Rough figures, taken from calculations and perturbed at random.

Approximate HSE06 | migration of the Hf_Ti–V_Ti pair in anatase titanium(IV) oxide (4- charge state) (remark: The r2SCAN search in 216 sites also met a path whose top is at only about 2.3 eV) | migration barrier in the (1 0 -1) plane | 2.69 eV
The approximate HSE06 number for the migration barrier in all three dimensions of Sb migration by the interstitial mechanism in CaF2 (Fm-3m, fluorite-type, charge +3) (remark: 4 of the search's elastic bands or relaxations gave no result, which could hide a lower path; r2SCAN's barrier changed by -0.60 eV from the smaller supercell to the larger, so it may not be converged in the cell's size) is about 1.9 eV.
The E_mig along [0 0 1] that approximate r²SCAN assigns to nickel hopping between interstitial positions in rutile titanium(IV) oxide (2+ charge state, unpaired electrons: 2) (remark: By the program's test, r2SCAN's top is a crossing of two electronic states, and not a smooth saddle) is 0.8 eV.
Result for migration of the Y_Al–V_Al pair in corundum aluminum(III) oxide (3- charge state), approximate r²SCAN level, migration barrier in all three dimensions: 2.64 eV.
For reference, the approximate r²SCAN migration barrier in all three dimensions for migration of the Se_S–V_S pair in zinc-blende ZnS (neutral charge state) (remark: The r2SCAN search in 64 sites also met a path whose top is at only about 2.9 eV; The lowest form's or the saddle's largest moves, in the smaller cell and then in HSE06, add up to over 0.8 Å, so HSE06's value is less sure) is 2.8 eV.
Using approximate r²SCAN, we find that the migration barrier in the (0 0 1) plane for W migration by the interstitial mechanism in SnO (P4/nmm, tetragonal, charge +3, unpaired electrons: 1) (remark: r2SCAN's barrier changed by +0.41 eV from the smaller supercell to the larger, so it may not be converged in the cell's size) is 2.26 eV.
